Machine-learning estimates, not calculations

Q: What does ML-HSE06 give for Fe on Zr's site next to Zr on O's site in HfZrO4 (Pc) (an ordered alloy)?
A: The binding energy (positive if they attract) (between neutral defects) is 5.83 eV.

Q: What does ML-HSE06 give for a nearest-neighbor Ga<sub>i</sub>–Co<sub>i</sub> pair in wurtzite GaN (#186)?
A: The binding energy (positive if they attract) (between neutral defects) is 0.67 eV.

Task: estimate the ML-estimated HSE06 result for a nearest-neighbor Ti<sub>Hf</sub>–Lu<sub>Hf</sub> pair in ferroelectric orthorhombic HfO<sub>2</sub>.
Answer: binding energy (positive if they attract) (Lu_Hf(0) + Ti_Hf(0) → Lu_Hf–Ti_Hf(0)) 0.24 eV

Q: What does ML-predicted HSE06 give for a nearest-neighbor Va<sub>C</sub>–Sb<sub>Si</sub> pair in 3C-SiC (#216)?
A: The binding energy (positive if they attract) (Sb_Si(+1) + v_C(0) → Sb_Si–v_C(+1)) is 1.78 eV.

Task: estimate the ML-HSE06 result for a nearest-neighbor Al<sub>Si</sub>–Ag<sub>Si</sub> pair in Si-I.
Answer: binding energy (positive if they attract) (Fermi level at mid-gap) 0.8 eV

Task: estimate the ML-HSE06 result for a nearest-neighbor Sn<sub>Al</sub>–Ga<sub>Al</sub> pair in α-Al<sub>2</sub>O<sub>3</sub>.
Answer: binding energy (positive if they attract) (Ga_Al(0) + Sn_Al(-1) → Ga_Al–Sn_Al(-1)) 0.14 eV

Q: What does surrogate HSE06 give for a nearest-neighbor Si<sub>C</sub>–Sb<sub>C</sub> pair in diamond (C)?
A: The binding energy (positive if they attract) (Sb_C(+1) + Si_C(0) + 2 e⁻ → Sb_C–Si_C(-1)) is -2.01 eV.

Q: What does ML-estimated HSE06 give for a nearest-neighbor Va<sub>Zr</sub>–Ga<sub>Zr</sub> pair in m-ZrO<sub>2</sub>?
A: The binding energy (positive if they attract) (Ga_Zr(0) + v_Zr(0) → Ga_Zr–v_Zr(0)) is 1.01 eV.

Q: What does ML-predicted HSE06 give for Si on Mo's site next to Zn on Mo's site in 2H-MoS2 (P63/mmc)?
A: The binding energy (positive if they attract) (Si_Mo(-1) + Zn_Mo(-2) → Si_Mo–Zn_Mo(-3)) is -0.13 eV.